{"formula": "triclinic Mn2CuGeIrS6", "sg": "#1", "case": "(100) face, from the bulk band edges", "xc": "ML-HSE06", "valence band maximum below the vacuum level [eV]": 6.02}
{"formula": "monoclinic KH4C2PO6", "sg": "#4", "xc": "ML-r²SCAN+rVV10", "isotopically pure average lattice thermal conductivity at 300 K (r2SCAN, BTE) [W/m-K]": 1.00}